Approximate values: calculated results with some random noise added.

At the approximate r²SCAN+rVV10 with HSE06 band edges level, the conduction band lineup (In₂Se₃-tet measured from PtTeS) for a vertical In2Se3-tet/PtTeS heterostructure of monolayers (remark: unreliable, as it has next to no gap) is 0.79 eV.
Based on approximate r²SCAN+rVV10 with HSE06 band edges, the conduction band lineup (PtTeSe measured from PtSe₂) for a vertical PtTeSe/PtSe₂ heterostructure of monolayers is estimated at about -0.5 eV.
Approximate r²SCAN+rVV10 with HSE06 band edges predicts the conduction band lineup (Mo₀.₅W₀.₅S₂ measured from HfS₂) for a vertical Mo₀.₅W₀.₅S₂/HfS₂ heterostructure of monolayers to be 0.54 eV.
Question: For a vertical antimonene/PtTe₂ heterostructure of monolayers, what is the conduction band lineup (antimonene measured from PtTe₂) in approximate r²SCAN+rVV10 with HSE06 band edges? Answer: -0.13 eV.
Result for a vertical WS₂/GaS heterostructure of monolayers, approximate r²SCAN+rVV10 with HSE06 band edges level, conduction band lineup (WS₂ measured from GaS): about 0.13 eV.
Estimated conduction band lineup (GaSe measured from Bi₂Se₃) for a vertical GaSe/Bi₂Se₃ heterostructure of monolayers (approximate r²SCAN+rVV10 with HSE06 band edges): 2.2 eV.
As for a vertical MoSeS/MoSSe heterostructure of monolayers, the conduction band lineup (MoSeS measured from MoSSe) with approximate r²SCAN+rVV10 with HSE06 band edges comes out at about -0.6 eV.
